{"formula": "IrPt gate electrode on HfO2, with 2 interfacial O atoms per nm²", "xc": "ML-r²SCAN", "remark": "a learned potential made the glass", "unrelaxed work of separation [J/m²]": 2.0}
{"formula": "KTaO3/Sr0.5Pb0.5Zr0.25Ti0.75O3 (substrate: KTaO3(001))", "xc": "an ML model of a dielectric-dependent hybrid + SOC", "remark": "this method failed a lab check", "hole barrier from the first layer into the second [eV]": -1.0}
{"formula": "SrCa3O4", "sg": "C2/m", "xc": "ML-r2SCAN, quasi-harmonic to first order", "mean linear thermal expansion at 300 K by r2SCAN [10⁻⁶/K]": 13}
{"formula": "Mg(10-10)–monolayer WSSe (S side down) interface", "xc": "ML-r2SCAN+rVV10 with HSE06 band edges", "remark": "this method failed a lab check", "electron barrier [eV]": 0.3}
{"formula": "(102) As2CuY surface", "sg": "P4/nmm", "xc": "an ML model of the study of adsorption in HSE06+D4 (starting from r2SCAN's structures)", "adsorption energy of O by HSE06+D4 [eV]": -0.6}
{"formula": "NaLiB4Pt4", "sg": "I4mm", "xc": "ML-r2SCAN+rVV10", "shear modulus [GPa]": 54}
{"formula": "GeMn2O5", "sg": "Pnma", "case": "neutral point defect V_O, at the O-rich extreme", "xc": "ML-r²SCAN", "defect formation energy [eV]": 3.0}
{"formula": "AuMo on amorphous ZrO2 with 4.5 O/nm² between them", "xc": "ML-r²SCAN", "remark": "a learned potential made the glass", "unrelaxed work of separation [J/m²]": 2.6}
{"formula": "Fe29MnSm7Zn35", "sg": "P-4m2", "xc": "ML-r²SCAN", "phonon-limited resistivity at 300 K [μΩ cm]": 54}
{"formula": "BaO", "sg": "P63/mmc", "case": "interstitial H", "xc": "an ML model of the study of a defect (r2SCAN, against HSE06's band edges)", "remark": "further charges may be stable", "defect's formation energy in mid-gap, under the growth that favours it [eV]": 0.7}
{"formula": "Ge5Pd6Sb", "sg": "P2_1/m", "xc": "ML-r²SCAN", "shear modulus [GPa]": 43}
{"formula": "GaSiS3", "sg": "P-31m", "xc": "ML-r²SCAN", "electronic permittivity by r2SCAN": 6.8}
{"formula": "bilayer TiOBr", "xc": "ML-r2SCAN+rVV10", "remark": "this method failed a lab check", "work of separation [J/m²]": 0.23}
{"formula": "TiAl(101)/BaF2(111) (fluorite structure)", "xc": "ML-r2SCAN+rVV10 with HSE06 band edges", "electron barrier [eV]": 2.2}
{"formula": "GeLiSe2", "sg": "P-1", "case": "point defect N_Se", "xc": "ML-r2SCAN with HSE06 band edges", "remark": "further charges may be stable", "transition level above valence band (0/-1) [eV]": 0.6}
{"formula": "Ag(100)–monolayer GaSe interface", "xc": "ML-r2SCAN+rVV10 with HSE06 band edges", "remark": "this method failed a lab check", "electron barrier [eV]": 0.6}